Output of a DFT surrogate for possibly hypothetical materials (not first-principles results).

With ML-DFT-r2SCAN, we obtain for the Sc-Ni-Zn compound Sc3Ni4Zn7 in C2/m an interband ε2 (1 eV) of 43.
Calculations on the Ca-Hg-Bi compound CaHg3Bi3 in R-3 with ML-r2SCAN+rVV10 yield an interband ε2 (1 eV) of 38.
With ML-DFT-r2SCAN, we obtain for the Zr-Zn-Al compound Zr12Zn3Al in P4/mmm an interband ε2 (1 eV) of 50.
With ML-DFT-r2SCAN, we obtain for strontium calcium yttrium selenide (SrCa2Y12Se15) in Pmn2_1 an interband ε2 (1 eV) of 9.
With ML-DFT-r2SCAN, we obtain for Ca2Co9Sb2Pd3W3 in C2/m an interband ε2 (1 eV) of 33.
Calculations on BaZr2CSe3 in Cmcm with ML-DFT-r2SCAN yield an interband ε2 (1 eV) of 3.0.
With ML-DFT-r2SCAN, we obtain for the V-Al-Nb compound V3Al3Nb2 in Immm an interband ε2 (1 eV) of 40.
Calculations on chromium gallium germanide (Cr2Ga3Ge) in C2/m with ML-DFT-r2SCAN yield an interband ε2 (1 eV) of 33.
Calculations on Ti4CBi2As in P-3m1 with ML-DFT-r2SCAN yield an interband ε2 (1 eV) of 34.
With ML-DFT-r2SCAN, we obtain for VInCu2Ni4 in P-42m an interband ε2 (1 eV) of 48.
Calculations on NiIrTeO6 in P-31c with ML-r2SCAN+U yield an interband ε2 (1 eV) of 2.9.
With ML-DFT-r2SCAN, we obtain for SeCu5As2 in P2_1/c an interband ε2 (1 eV) of 21.